Surrogate-model predictions

the hexagonal YGa2(10-11)/cubic Rb3AuO(100) interface was studied in ML-r2SCAN+rVV10 (remark: this method failed a lab check: work of separation), where its work of separation per unit area equals 0.92 J/m2. Within ML-r2SCAN+rVV10, Fm-3m ThSe(100) on I41/amd LuPO4(110) (remark: this method failed a lab check: work of separation) is found to have a work of separation per unit area of 0.78 J/m2.